Estimated by a model fitted to DFT

Q: What does ML-predicted HSE06 give for a complex of zinc in place of one aluminum atom and interstitial copper in theta-Al2O3?
A: The binding energy (positive if they attract) (between neutral defects) is 6.21 eV.

Q: What does estimated HSE06 give for Al on Sn's site next to interstitial Cu in rutile SnO2 (remark: shallow levels aren't counted)?
A: The transition level above valence band (+1/0) is 2.19 eV.

Task: estimate the surrogate HSE06 result for the Be_Hf-O_i pair in monoclinic HfO2.
Answer: charge-neutral pair binding energy 1.93 eV

Task: estimate the surrogate HSE06 result for a single F atom replacing Si next to Pd on the Si sublattice in silicon.
Answer: binding energy of the neutral pair 2.11 eV

Q: What does ML-HSE06 give for the Fe interstitial directly beside a vacancy on the C sublattice in 3C-SiC (remark: shallow levels aren't counted)?
A: The ε(+1/0) − E_V is 1.77 eV.

Q: What does estimated HSE06 give for a complex of Si on the Al sublattice and an extra Na atom between lattice sites at nearest-neighbour separation in 2H-AlN?
A: The energy lowering upon pairing, Si_Al(+1) + Na_i(+1) → Si_Al–Na_i(+2) is -0.55 eV.

Task: estimate the ML-HSE06 result for In on Zr's site next to Si on O's site in monoclinic ZrO2.
Answer: charge-conserving binding energy for In_Zr(-1) + Si_O(+2) → In_Zr–Si_O(+1) 1.25 eV

Q: What does ML-HSE06 give for a Ni_i interstitial beside a cobalt atom at an interstitial site in hexagonal La2O3 [P-3m1]?
A: The binding energy (positive if they attract) (between neutral defects) is 0.33 eV.

Q: What does estimated HSE06 give for the 1NN complex of substitutional Fe on the Ga site with a single Na interstitial in α-GaN?
A: The binding energy (Fermi level at the valence band's top) is 0.07 eV.